Surrogate-model predictions

Q: What does ML-predicted r2SCAN+rVV10 give for an orthorhombic PtGe2(110)/tetragonal V3B2(201) stack?
A: The work of separation is 3.1 J/m2.